| crystal | symmetry | case | functional | remark | result |
|---|---|---|---|---|---|
| orthorhombic ScPtSi | Cmmm, No. 65 | - | ML-r2SCAN | - | specific heat at constant volume at 298 K 0.25 kJ/(kg K) |
| ZrIr2 contact on silicon(100), with H segregation | - | - | ML-r2SCAN with HSE06 band edges | this method failed a lab check | E_F − E_v at the interface 0.6 eV |
| TlRuO4 | P-1 | at 300 K | ML-r2SCAN | - | median lifetime of heat-carrying phonons 5 ps |
| tetragonal CaLaH5 | P4/mmm, No. 123 | - | ML-r2SCAN shifted to the HSE06 gap | - | photon energy hν at the 10 per micron onset of direct absorption 3.3 eV |
| tetragonal NpRu2P2 | I4/mmm, No. 139 | - | ML-r2SCAN | - | Debye temperature θ_D 412 K |
| triclinic C15H15N3O5Cu | P-1, No. 2 | - | ML-r2SCAN+rVV10 | - | electron effective mass for density of states calculations 12 m₀ |
| silver bromide (110)/Mg3P2O8(011) | - | - | ML-r2SCAN+rVV10 | - | minimum interfacial distance 2.2 Å |
| hexagonal HfTaSi(0001) | P63/mmc, No. 194 | - | ML-r2SCAN | - | mean in-plane tensile surface stress 2.1 N/m |